Estimates, from a fitted model

Figure 3. Structure of CdFe2Se0.2Te3.8, whose ML-estimated bandgap is 0.13 eV.
Figure 3. Structure of Li3Ta3(AlO6)2, whose ML-estimated bandgap is 5.12 eV.
Figure 3. Structure of NdTeCO5, whose ML-estimated bandgap is 4.14 eV.
Figure 3. Structure of Tm0.06Er0.94CuB5O10, whose ML-estimated bandgap is 2.92 eV.
Figure 3. Structure of CsDyMnO3, whose ML-estimated bandgap is 3.86 eV.
Figure 3. Structure of Li2CdGeSe4, whose ML-estimated bandgap is 1.75 eV.
Figure 3. Structure of CsP2.55Sb0.45S2, whose ML-estimated bandgap is 2.11 eV.
Figure 3. Structure of CsPbBr2.9Cl0.1, whose ML-estimated bandgap is 2.45 eV.
Figure 3. Structure of MgFe3GaNiO8, whose ML-estimated bandgap is 2.08 eV.
Figure 3. Structure of Eu0.99Sr0.01Te, whose ML-estimated bandgap is 2.51 eV.
Figure 3. Structure of CrAg(GeS3)2, whose ML-estimated bandgap is 1.60 eV.
Figure 3. Structure of Ba0.67La0.2134Pr0.0066TiO3, whose ML-estimated bandgap is 3.13 eV.